These calculated values have been blurred a little, so none is exact.

Approximate r2SCAN with HSE06 band edges predicts the Schottky barrier to the valence band for RhAs/Si(001) (remark: this method failed its lab check) to be 0.7 eV.
Density functional theory with approximate r2SCAN+rVV10 with HSE06 band edges puts the Schottky barrier to the valence band for Pnma NiGe(101) on Pnma BaCl2(001) (remark: this method failed a lab check: a barrier's change between two metals on one substrate) at 3.34 eV.
This section concerns Y2Au/α-Ga2O3(0001) (remark: this method failed its lab check), whose Schottky barrier to the valence band in approximate r2SCAN with HSE06 band edges is 4.16 eV.
For the Schottky barrier to the valence band for Tb on Ga2AsP(001) (remark: this method failed a lab check: a barrier's change between two contacts on one III–V crystal; this method failed a lab check: a barrier's change between two nitrides or other such compounds on Si or Ge; 4f levels left out), the approximate r2SCAN with HSE06 band edges value is 1.11 eV.
The Schottky barrier to the valence band that approximate r2SCAN with HSE06 band edges assigns to ScIr/AlSb(110) (remark: this method failed its lab check) is 1.20 eV.
Approximate r2SCAN with HSE06 band edges | Ir2Si on Si(001), with segregated Mg (remark: this method failed its lab check) | Schottky barrier to the valence band | about 0.55 eV
What does approximate r2SCAN+rVV10 with HSE06 band edges give for the Schottky barrier to the valence band of Si3Ge(110) [diamond structure (100)] contacted by ZrTe(10-10) (remark: this method failed a lab check: a barrier's change between two metals on one substrate)? about 0.20 eV.
Approximate r2SCAN with HSE06 band edges | La3Pt on an amorphous ZrO2 substrate (remark: a learned potential made the glass; doubtful) | Schottky barrier to the valence band | 4.75 eV
With exchange and correlation described by approximate r2SCAN with HSE06 band edges, the Schottky barrier to the valence band for Au/β-Ga2O3(001) (remark: this method failed its lab check) is 2.30 eV.
The value we adopt for the approximate r2SCAN with HSE06 band edges Schottky barrier to the valence band of VGe2/4H-SiC(000-1) (remark: this method failed its lab check) is about 1.3 eV.
The approximate r2SCAN+rVV10 with HSE06 band edges data give the Schottky barrier to the valence band for Y3GaO6(110) contacted by RuAl(110) (remark: this method failed a lab check: a barrier's change between two metals on one substrate) as about 3.33 eV.
The approximate r2SCAN with HSE06 band edges result for the Schottky barrier to the valence band of TaRu/β-Ga2O3(001) (remark: this method failed its lab check) is 3.6 eV.
We report the approximate r2SCAN+rVV10 with HSE06 band edges Schottky barrier to the valence band for the Co(10-10)–1L-antimonene interface (remark: the sheet didn't stay whole; this method failed a lab check: a barrier's change between two contacts, against spectra) as about 0.53 eV.
The approximate r2SCAN+rVV10 with HSE06 band edges prediction for the Schottky barrier to the valence band of hexagonal MoTe2(0001) contacted by Pd(111) (remark: this method failed a lab check: a barrier's change between two metals on one substrate) is 0.71 eV.
For SiS2(110) contacted by NiTe2(0001) (remark: this method failed a lab check: a barrier's change between two metals on one substrate), we find the approximate r2SCAN+rVV10 with HSE06 band edges Schottky barrier to the valence band to be about 2.1 eV.
Applied to P6/mmm YSi2(10-11) on I-4 BPO4(100) (remark: this method failed a lab check: a barrier's change between two metals on one substrate), approximate r2SCAN+rVV10 with HSE06 band edges gives the Schottky barrier to the valence band as 8.20 eV.
System: BaMgF4(010) contacted by MnPd(001) (remark: this method failed a lab check: a barrier's change between two metals on one substrate); functional: approximate r2SCAN+rVV10 with HSE06 band edges; Schottky barrier to the valence band: 6.5 eV.
